According to ML-r²SCAN, La₃YGa₈Pt₁₂ intermetallic in R-3m, No. 166 has a volume of 18.2 A^3/atom.
According to ML-r²SCAN, Mn₃Fe₆Co₄Rh₄ intermetallic in Pmmm, No. 47 has a root-mean-square Fermi velocity of 4.69 ×10⁵ m/s.
According to ML-r²SCAN, IrPd₂ intermetallic in P-3m1, No. 164 has an absolute spin polarisation at the Fermi level of 4.6 %.
According to ML-r²SCAN, the chromium nitride Cr₂N in P6₃22, No. 182 has a spectral position of the reflectivity minimum of 493 nm.
According to ML-r2SCAN+rVV10, AgIn₂SbS₂ in Cc, No. 9 has a F_vib including zero-point energy at 200 K of -7.0 meV atom⁻¹.
According to ML-r2SCAN+rVV10, W(110) on a Si-terminated A15-type Mo₃Si(110) substrate has a film–substrate separation of 1.83 angstrom.
At the ML-r2SCAN+rVV10 level, GdTeCl in Pm, No. 6 shows an energy by which FM order is favored over the best competing order of -5 meV per magnetic atom.
At the ML-r²SCAN level, the erbium aluminum silicide ErAlSi in Pnma, No. 62 shows a longitudinal speed of sound of 5.32 km/s.